Estimated by a model fitted to DFT

- tetragonal Ti5Te4(100)/rhombohedral Sb(0001): ML-estimated r2SCAN+rVV10 W_sep 0.27 J/m2
- cubic Ba3SnO(100)/orthorhombic Pd7Se4(010): ML-estimated r2SCAN+rVV10 W_sep 2.18 J/m2
- tetragonal Ni3P(110)/face-centered cubic Au(111): ML-estimated r2SCAN+rVV10 W_sep 2.17 J/m2
- rhombohedral Ge4As2Te7(0001)/cubic NaBr(110): ML-estimated r2SCAN+rVV10 W_sep 0.21 J/m2
- hexagonal MgB2(10-11)/inverse perovskite Ti3InN(100): ML-estimated r2SCAN+rVV10 W_sep 3.17 J/m2
- Cu3Au(111) in contact with B-ended ZrB2(0001): ML-estimated r2SCAN+rVV10 (remark: this method has passed no lab check, and failed one on pairs that react) W_sep 3.55 J/m2
- hexagonal Nb2GaC(10-10)/orthorhombic NiSi(001): ML-estimated r2SCAN+rVV10 W_sep 2.48 J/m2
- orthorhombic Nb5B6(010)/cubic HfB12(100): ML-estimated r2SCAN+rVV10 W_sep 4.88 J/m2